A fitted model's guesses for possibly hypothetical materials.

crystal & symmetry & functional & bulk modulus −V(∂P/∂V) [GPa] \\
\hline
intermetallic AuHfMn₂ & No. 123 & ML-r²SCAN & 114 \\